Approximate values from a learned model for real and hypothetical materials (not calculations):

At the ML-r2SCAN+U level, LaBe3CoAlO7 in P31c, no. 159 (remark: without LO-TO splitting) shows a highest Γ-point phonon frequency of 910 cm⁻¹.
At the ML-r2SCAN+rVV10 level, Ba2In5As5 in Pnma, no. 62 (remark: without LO-TO splitting) shows a highest Γ-point phonon frequency of 222 cm⁻¹.